Surrogate-model predictions

We ran ML-estimated HSE06 on a Sb substitutional on Si neighboring a Sc substitutional on Si (Sb_Si–Sc_Si) in 4H-SiC (remark: shallow levels aren't counted) and found that its transition level above valence band (+1/0) is 0.16 eV.

We ran ML-predicted HSE06 on Fe on Ge's site next to a vacancy of Ge in zinc-blende SiGe [F-43m] (an ordered alloy) (remark: shallow levels aren't counted) and found that its transition level above valence band (+1/0) is 0.13 eV.

We ran ML-predicted HSE06 on a C substitutional on Al neighboring a Sn substitutional on Al (C_Al–Sn_Al) in theta-Al₂O₃ (remark: shallow levels aren't counted) and found that its transition level above valence band (+2/0) is 3.98 eV.

We ran ML-HSE06 on an Al substitutional on Hf neighboring a Br substitutional on O (Al_Hf–Br_O) in zircon-type HfSiO₄ (remark: shallow levels aren't counted) and found that its transition level above valence band (+1/0) is 0.87 eV.

We ran surrogate HSE06 on a B substitutional on Mg neighboring interstitial vanadium in rock-salt MgO (remark: shallow levels aren't counted) and found that its transition level above valence band (+3/+2) is 2.9 eV.

When a Na substitutional on In neighboring interstitial F (Na_In–Fᵢ) in c-In₂O₃ is calculated with ML-estimated HSE06 (remark: shallow levels aren't counted), the transition level above valence band (-2/-3) is 2.06 eV.

We ran ML-estimated HSE06 on a Sc substitutional on Zr neighboring a Sr substitutional on Zr (Sc_Zr–Sr_Zr) in zircon (ZrSiO₄) (remark: shallow levels aren't counted) and found that its transition level above valence band (-1/-2) is 1.5 eV.

When a La substitutional on Ga neighboring a Ga vacancy (La_Ga–V_Ga) in zinc-blende GaP [F4̄3m] is calculated with ML-predicted HSE06 (remark: shallow levels aren't counted), the transition level above valence band (0/-1) is 0.57 eV.

We ran ML-HSE06 on Br on As's site next to Sn on Ga's site in CuAu-I ordered InGaAs2 [P-4m2] (an ordered alloy) (remark: shallow levels aren't counted) and found that its transition level above valence band (+3/+1) is 0.28 eV.

We ran estimated HSE06 on an Al substitutional on Ga neighboring a Ba substitutional on Ga (Al_Ga–Ba_Ga) in β-Ga₂O₃ [C2/m] (remark: shallow levels aren't counted) and found that its transition level above valence band (0/-1) is 1.31 eV.

We ran ML-estimated HSE06 on F on O's site next to Re on Ti's site in rutile TiO2 [P42/mnm] (remark: shallow levels aren't counted) and found that its transition level above valence band (+2/+1) is 2.84 eV.

When a W substitutional on B neighboring interstitial Cu (W_B–Cuᵢ) in BN [F4̄3m] is calculated with estimated HSE06 (remark: shallow levels aren't counted), the transition level above valence band (+3/+2) is 1.67 eV.

We ran surrogate HSE06 on a C substitutional on In neighboring a Sn substitutional on In (C_In–Sn_In) in ZB InP (remark: shallow levels aren't counted) and found that its transition level above valence band (+2/0) is 0.99 eV.

When B on Si's site next to K on Si's site in α-quartz SiO2 [P3221] is calculated with ML-predicted HSE06 (remark: shallow levels aren't counted), the transition level above valence band (-3/-4) is 5.19 eV.

We ran ML-HSE06 on As on O's site next to W on Zr's site in monoclinic ZrO2 [P21/c] (remark: shallow levels aren't counted) and found that its transition level above valence band (+3/+1) is 1.87 eV.

We ran ML-HSE06 on F on O's site next to interstitial Co in rutile GeO2 [P42/mnm] (remark: shallow levels aren't counted) and found that its transition level above valence band (+2/0) is 3.55 eV.

When a Be substitutional on W neighboring a F substitutional on Se (Be_W–F_Se) in 2H-WSe₂ is calculated with ML-predicted HSE06 (remark: shallow levels aren't counted), the transition level above valence band (0/-1) is 0.24 eV.

We ran surrogate HSE06 on Cd on B's site next to interstitial H in cubic BAs [F-43m] (remark: shallow levels aren't counted) and found that its transition level above valence band (0/-2) is 1.62 eV.

We ran ML-HSE06 on substitutional Pd neighboring substitutional Sn (Pd_Si–Sn_Si) in Si-I (remark: shallow levels aren't counted) and found that its transition level above valence band (+1/0) is 0.36 eV.

When a C substitutional on O neighboring a Ti substitutional on La (C_O–Ti_La) in A-La₂O₃ is calculated with ML-HSE06 (remark: shallow levels aren't counted), the transition level above valence band (+7/+5) is 2.24 eV.

When a Mg substitutional on Mo neighboring interstitial O (Mg_Mo–Oᵢ) in 2H-MoS₂ [P6₃/mmc] is calculated with ML-HSE06 (remark: shallow levels aren't counted), the transition level above valence band (-2/-3) is 1.16 eV.

We ran ML-estimated HSE06 on a N substitutional on O neighboring a Te substitutional on O (N_O–Te_O) in ordered Hf₀.₅Zr₀.₅O₂ [Pc] (ordered mixed crystal) (remark: shallow levels aren't counted) and found that its transition level above valence band (+3/+1) is 1.97 eV.

We ran ML-estimated HSE06 on a Sn substitutional on Si neighboring a N vacancy (Sn_Si–V_N) in β-Si₃N₄ (remark: shallow levels aren't counted) and found that its transition level above valence band (-1/-3) is 4.58 eV.

When a Nb substitutional on Hf neighboring interstitial vanadium in baddeleyite-type HfO₂ is calculated with surrogate HSE06 (remark: shallow levels aren't counted), the transition level above valence band (-2/-3) is 5.64 eV.